# Properties predicted by machine learning for real and hypothetical materials (not first-principles results)

Calculations on Al$_{2}$GeSe$_{4}$ [Cccm] with ML-HSE06 yield a clamped-ion dielectric permittivity ε(∞) of 9.
With ML-HSE06, we obtain for Sc on Cu's site in AgCuGa2O4 [P-6m2] (remark: further charges may be stable) an E(+/0) - E$_{VBM}$ of 1.6 eV.